Machine-learning estimates, not calculations

formula	theory	remark	interfacial work of separation [J/m²]
tetragonal InGaAs₂(100) [zincblende (110)] covered by cubic PdAs₂(110)	surrogate r2SCAN+rVV10	this method failed a lab check: work of separation	1.33
cubic Co₂MnSn(110) covered by cubic Nb(110)	surrogate r2SCAN+rVV10	-	4.18